Crystal  Space group  Case  Method  Remark  Result
SiS$_{2}$  I$\bar{4}$2d  S antisite on the Si site, in the growth limit that most favours this defect  ML-r2SCAN with HSE06 band edges  further charges may be stable  charge-state +2 formation energy (E$_{F}$ at the VB maximum) 0.56 eV
Pd$_{9}$Al$_{9}$Sc$_{3}$Mg$_{2}$  C2/c  -  ML-r2SCAN meta-GGA  -  N(E$_{F}$) 0.414 per eV per atom
Al$_{7}$GaSi$_{8}$O$_{28}$  P1  -  ML-HSE06 hybrid DFT  -  net magnetization 0.000 μB per atom
Y$_{3}$Sc$_{2}$Al$_{3}$As$_{2}$Pt$_{30}$  P4/mmm  -  ML-r2SCAN meta-GGA  -  Im ε$_{inter}$ at ħω = 0.5 eV 47
VSr$_{2}$F$_{6}$  P2$_{1}$/c  -  ML-r2SCAN+U  -  asymptotic Curie temperature 7 K
GaIrRh$_{2}$  P4/mmm  -  ML-r2SCAN meta-GGA  -  CIE L* 85.0
Nb$_{6}$Si$_{5}$  Ibam  -  ML-r2SCAN meta-GGA  -  hyperbolic bandwidth 0.000 eV
Fm-3m Pt(100) on Pm-3m SrMg(100)  -  -  ML-r2SCAN+rVV10  -  ΔΦ (film relative to the substrate) 2.56 eV